Estimated by a model fitted to DFT

- Pm-3m YPt3(110) on P-3m1 HfTe2(0001): ML-r2SCAN+rVV10 ideal work of separation (W_sep) 1.53 J/m²
- Co2AlSi2(11-20)/WC(10-10): ML-r2SCAN+rVV10 ideal work of separation (W_sep) 3.85 J/m²